This document contains no calculations or measurements, only machine-learned estimates of what each named method would give. Some random noise has been added.

The value we adopt for the ML-estimated r2SCAN+rVV10 relaxed interfacial work of separation of Ag(111)/PdCoO2(01-12) (delafossite structure) with Si at 2.3 atoms per nm² between film and substrate (remark: this method has passed no lab check, and failed one on pairs that react) is 1.82 J/m².
The short answer is that the ML-estimated r2SCAN relaxed film-substrate work of separation for the Pd(111)/anti-CdI2-type Ta2C(01-12) boundary decorated with 0.43 ML of Zr (remark: not checked against measurements) is 3.4 J/m².
Entry for an interface holding 6.5 Cl atoms per square nanometre between K(110) and PtSi(210) (MnP structure) (remark: not checked against measurements): ML-estimated r2SCAN work of adhesion (energy per area to part the interface into relaxed surfaces, leaving the impurity where the energy is lower) = 1.4 J/m².
The predicted separation energy per unit area (after relaxation, impurity kept on the side that minimizes the energy) for K(110) on MoC(10-11) (tungsten carbide structure) with a sheet density of 5.0e14 F atoms per cm² where the two meet (remark: not checked against measurements), using ML-estimated r2SCAN, is 0.4 J/m².
The ML-estimated r2SCAN+rVV10 functional places the relaxed separation work (lower of the values for leaving the impurity on the film or on the substrate) for the Al(111)/rutile-type MgF2(110) interface with N at 8.8 atoms per nm² (remark: this method failed a lab check: a work of adhesion's change between two substrates) at 0.9 J/m2.
The ML-estimated r2SCAN separation energy per unit area (after relaxation, impurity kept on the side that minimizes the energy) for the interface between Pd(001) and TaN-ended tungsten carbide-type TaN(10-11) containing a sheet density of 3.3e14 O atoms per cm² (remark: not checked against measurements) is 1.6 J/m².
Q: What is the ML-estimated r2SCAN relaxed work of adhesion for the Co(0001)/Ta-ended tungsten carbide-type TaN(10-11) stack with an amount of Cl equivalent to 0.13 ML between the layers (remark: not checked against measurements)? A: about 1.91 J/m2.
The relaxed work of separation (cost per unit area of detaching the film, with the impurity on the more favourable face) obtained with ML-estimated r2SCAN for the Au(001)-on-IrO2(100) (rutile structure) interface carrying O at 0.90 monolayer coverage (remark: not checked against measurements) is 1.14 J/m2.
We consider Pt(111) on tetragonal zirconia-type HfO2(101) with 0.86 ML of Zr between them (remark: not checked against measurements), for which the ML-estimated r2SCAN work of separation after relaxation is 0.5 J/m².
Here the relaxed separation work for lithium metasilicate-type Li2SiO3(100) coated with Au(001), with 13.1 atoms of O per square nanometre at the boundary (remark: not checked against measurements) is given by ML-estimated r2SCAN as about 0.0 J/m2.
The ML-estimated r2SCAN+rVV10 functional places the work of separation after relaxation for an overlayer of Fe(110) on Hf-ended SrHfO3(010) (orthorhombic perovskite structure) with 6.0 atoms of H per square nanometre at the buried interface (remark: this method failed a lab check: a work of adhesion's change between two substrates) at 1.0 J/m2.
We consider Ta-ended TaN(0001) (tungsten carbide structure) covered first with C at 0.83 monolayer coverage and then with K(110) (remark: this method has passed no lab check, and failed one on pairs that react), for which the ML-estimated r2SCAN+rVV10 work of adhesion (energy per area to part the interface into relaxed surfaces, leaving the impurity where the energy is lower) is about 1.4 J/m².
What does ML-estimated r2SCAN give for the relaxed film-substrate work of separation of a film of V(110) on NaF(001) (rock salt structure) with 9.6 atoms/nm² of S at the interface (remark: not checked against measurements)? 0.14 J/m².
